Crystal & Theory & Remark & Modulus of elasticity in tension [GPa] \\
\hline
Si$_{0.58}$Hf$_{0.42}$O$_2$ glass & ML-r²SCAN+rVV10 & a learned potential made the glass & 82 \\
amorphous Ge44Bi34Se22 & ML-r²SCAN+rVV10 & a learned potential made the glass & 38 \\
silicon-nitrogen glass (90 at.% Si and 10 at.% N, 2.591 g/cm3) & ML-r²SCAN+rVV10 & a learned potential made the glass & 136 \\
Fe$_{0.86}$Y$_{0.04}$Si$_{0.1}$ glass & ML-DFT-r2SCAN & a learned potential made the glass; the modulus is about 15% above a fully relaxed glass's & 136 \\